Machine-learning estimates, not calculations

When C2 Ni5Ge3(100) on P4/mcc NbTe4(100) is calculated with surrogate r²SCAN+rVV10, the work of interfacial separation is 1.84 J/m^2.

When P-6m2 LiPd(10-10) on a P63/mmc Co(10-11) substrate is calculated with surrogate r²SCAN+rVV10, the work of interfacial separation is 3.33 J/m^2.

We ran surrogate r²SCAN+rVV10 on R-3m CaCN2(11-20) on a P-3m1 HfSe2(0001) substrate and found that its work of interfacial separation is 0.37 J/m^2.

When R32 Ni3S2(10-11) on P6/mmm YCo5(11-21) is calculated with surrogate r²SCAN+rVV10, the work of interfacial separation is 2.72 J/m^2.

We ran surrogate r²SCAN+rVV10 on Pnnm In4Se3(010) on a Cmc21 Ag2GeS3(010) substrate and found that its work of interfacial separation is 0.3 J/m^2.

We ran surrogate r²SCAN+rVV10 on Fm-3m Ag(110) on an I4/mmm TiAl3(001) substrate and found that its work of interfacial separation is 2.35 J/m^2.

We ran surrogate r²SCAN+rVV10 on Fm-3m ScSe(100) on a Fm-3m ScAs(100) substrate and found that its work of interfacial separation is 1.41 J/m^2.

We ran surrogate r²SCAN+rVV10 on P213 FeSi(110) on a F-43m CuCl(110) substrate and found that its work of interfacial separation is 1.34 J/m^2.

When C2/m NbTe2(10-1) on an I4/mmm Ca2ZnN2(001) substrate is calculated with surrogate r²SCAN+rVV10 (remark: this method failed a lab check: work of separation), the work of interfacial separation is 0.45 J/m^2.

When Im-3m Li(100) on Fm-3m Co2FeAl(100) is calculated with surrogate r²SCAN+rVV10, the work of interfacial separation is 2.55 J/m^2.

We ran surrogate r²SCAN+rVV10 on I4/mmm NbPd3(101) on I41/amd Mo2N(100) and found that its work of interfacial separation is 4.09 J/m^2.

When Pm-3m HfRu(110) on a Pm-3m TiIr3(100) substrate is calculated with surrogate r²SCAN+rVV10, the work of interfacial separation is 5.26 J/m^2.

We ran surrogate r²SCAN+rVV10 on R-3m PdCoO2(0001) on a Pnma SrZnO2(001) substrate (remark: this method failed a lab check: work of separation) and found that its work of interfacial separation is 2.13 J/m^2.

When F-43m ZnSe(110) on a P42/ncm AuI(001) substrate is calculated with surrogate r²SCAN+rVV10, the work of interfacial separation is 0.17 J/m^2.

We ran surrogate r²SCAN+rVV10 on I4/mmm NbGa3(112) on a 4H SiC(11-20) substrate (remark: this method failed a lab check: work of separation) and found that its work of interfacial separation is 2.61 J/m^2.

We ran surrogate r²SCAN+rVV10 on Fm-3m Ag(100) on a P42/mnm TaO2(110) substrate and found that its work of interfacial separation is 1.15 J/m^2.

When Fm-3m LaSb(100) on Fm-3m MgO(100) is calculated with surrogate r²SCAN+rVV10 (remark: this method failed a lab check: work of separation), the work of interfacial separation is 0.47 J/m^2.

We ran surrogate r²SCAN+rVV10 on Fm-3m Li2Se(111) on Fm-3m CaSe(100) and found that its work of interfacial separation is 0.39 J/m^2.

We ran surrogate r²SCAN+rVV10 on C2/c Ta6S(10-1) on Fd-3m YIr2(110) and found that its work of interfacial separation is 4.71 J/m^2.

When R-3m Sb2Te2Se(0001) on a F-43m ZrCoBi(110) substrate is calculated with surrogate r²SCAN+rVV10, the work of interfacial separation is 0.91 J/m^2.

When Pca21 CoAsS(010) on F-43m CuBr(100) is calculated with surrogate r²SCAN+rVV10, the work of interfacial separation is 0.92 J/m^2.

We ran surrogate r²SCAN+rVV10 on P63/mmc Os(0001) on a Pm-3m Ti3InN(110) substrate and found that its work of interfacial separation is 5.07 J/m^2.

We ran surrogate r²SCAN+rVV10 on P63/mmc Ti2AlC(0001) on P4/mmm MnPt(001) and found that its work of interfacial separation is 4.12 J/m^2.

When Cmcm SrSn(010) on an I4/mmm Sm2O2Te(101) substrate is calculated with surrogate r²SCAN+rVV10 (remark: this method failed a lab check: work of separation), the work of interfacial separation is 0.7 J/m^2.